Approximate values from a learned model for real and hypothetical materials:

- BaReMoO6 in Cc: ML-r2SCAN+U estimated volume deformation potential of the minimum direct band gap 0.51 eV
- monoclinic C9H6F3BrOS in #4: ML-r2SCAN+rVV10 estimated volume deformation potential of the minimum direct band gap 0.95 eV